Approximate values from a learned model for possibly hypothetical materials (not calculations)

[ML-DFT (r2SCAN)] Sc6Co5Cu (Immm): spectral extent of optical hyperbolicity = 0.00 eV